Approximate values from a learned model for real and hypothetical materials (not first-principles results).

Q: What does ML-r²SCAN give for monoclinic Sr3La2In6Ga9Ir10 (space group C2/m)?
A: The predicted bandgap is 0.00 eV.

Task: estimate the ML-r²SCAN result for hexagonal MgZn3Al3 (space group P63/m).
Answer: predicted bandgap 0.00 eV

Task: estimate the ML-r2SCAN+rVV10 result for monoclinic NaPb5GaO12 (space group C2/m).
Answer: predicted bandgap 0.50 eV

Q: What does ML-r²SCAN give for rhombohedral Na3Zn3Ga12CuGe3O27 (space group R3m)?
A: The predicted bandgap is 1.06 eV.